crystal  space group  case  functional  remark  result
LaPtVO5  P-1  -  ML-r²SCAN+U  -  hole effective mass m_h* 2.19 mₑ
Sn on Cd2SeTe(110)  -  -  ML-r2SCAN  -  interface energy per unit area 0.38 J/m²
Rb3SeF8  I-42m  -  ML-r2SCAN  -  conduction-band effective mass 14.1 mₑ
Sc2W3O12  Pbcn  Zr on Sc's site  ML-DD-RSH-CAM  further charges may be stable  (0/+1) thermodynamic transition level above the valence band edge 6.51 eV
LaxY1−xScO3 (x = 0.5)/KTaO3 heterojunction, strained to BiScO3 (001)  -  -  an ML model of a dielectric-dependent hybrid + SOC  this method failed a lab check  ΔE_v (La0.5Y0.5ScO3 relative to KTaO3) -0.06 eV
RbInAs4  C2  -  ML-r²SCAN+rVV10  -  shear modulus G 12.8 GPa
amorphous In56Zn16Zr15Sn13 oxide  -  -  ML-r²SCAN+rVV10  a learned potential made the glass  mass density 6.45 g cm⁻³
Sr2MgAu4Ga3  P-4m2  -  ML-r2SCAN  -  E_form -0.64 eV atom⁻¹
ZnCd3Bi3Pb3  Pnnm  -  ML-r²SCAN+rVV10  -  predicted band gap 0.00 eV
Sr2GeSe4(010) covered by Zn(0001)  -  -  ML-r²SCAN+rVV10  this method failed a lab check  interface separation energy 0.49 J/m²
C6H16F2As2Sn  P-1  -  ML-r²SCAN+rVV10  -  predicted band gap 3.56 eV
Mg2Pd9Te  P-6  -  ML-r2SCAN  -  predicted band gap 0.00 eV
BaSrBe4ZnI2O12  P-1  lithium at the zinc position, in the growth that favours it most  ML-r²SCAN with HSE06 band edges  further charges may be stable  formation energy with the Fermi level at midgap -0.06 eV
Rb3CoBr5  Cc  -  ML-r²SCAN+U+rVV10  without LO-TO splitting  highest-frequency Γ mode without LO–TO splitting 228 cm⁻¹
Y4MnSe7  Cm  at 300 K  ML-r²SCAN+rVV10  -  lattice thermal conductivity without isotope scattering 0.92 W/(m K)
a-Al0.9Nd0.1O0.91N0.39 gate dielectric on Si  -  -  ML-r²SCAN with hybrid band edges  a learned potential made the glass; this method failed a lab check; 4f levels left out  electron tunneling barrier 1.33 eV
film of Re(0001) on trigonal boria-type B2O3(01−11)  -  -  ML-r²SCAN+rVV10 with HSE06 band edges  -  n-type Schottky barrier 3.37 eV
K(110) on TiSi-ended Ti5Si3(0001) (Mn5Si3 structure)  -  -  ML-r²SCAN+rVV10  this method failed a lab check  work of interfacial separation per unit area 0.91 J/m²
amorphous Si40Y33La17Mg10 oxide  -  -  ML-HSE06  a learned potential made the glass  predicted E_g including tail states 5.61 eV
Si0.375Ge0.53125Sn0.09375/Si0.4375Ge0.5625 on InP(110)  -  -  ML-HSE06 + SOC  this method failed a lab check  ΔE_v (Si0.375Ge0.53125Sn0.09375 relative to Si0.4375Ge0.5625) 0.07 eV
interface between NbV and a-Al2O3, with 2 interfacial O atoms per nm²  -  -  ML-r2SCAN  a learned potential made the glass  unrelaxed work of adhesion 2.68 J/m²
amorphous Si0.59Al0.3Ca0.11O1.74  -  -  ML-r²SCAN+rVV10  a learned potential made the glass  Young's modulus E 77 GPa
Mo(110) on PtSi(210) (MnP structure)  -  -  ML-r²SCAN+rVV10  this method failed a lab check  work of interfacial separation per unit area 3.75 J/m²
Zn7Au  Fm-3m  -  ML-r2SCAN  -  E_form -0.01 eV atom⁻¹
Ca3CoN3  Cmcm  -  ML-r2SCAN  -  incompressibility 94 GPa
BiMoO4F  P4/nmm  -  ML-r²SCAN+U  -  E_form -1.93 eV atom⁻¹
LaSmSiO5  P-1  -  ML-r2SCAN  -  incompressibility 117 GPa
LaY2Ru  Pnma  (210) face  ML-r2SCAN  -  WF 3.05 eV
Ba2Pt8P  Amm2  (100) face  ML-r2SCAN  -  WF 3.70 eV
Ge/In0.25Al0.4375Ga0.3125As on Ge(110)  -  -  ML-HSE06 + SOC  this method failed a lab check  ΔE_c (In0.25Al0.4375Ga0.3125As relative to Ge) 0.16 eV
FeBeSi  P63/mmc  (10-10) face  ML-RPBE  -  E_ads(S) from RPBE -1.52 eV
Ta3Ge  Pm-3n  (321) surface  ML-r2SCAN  -  surface energy 2.24 J/m²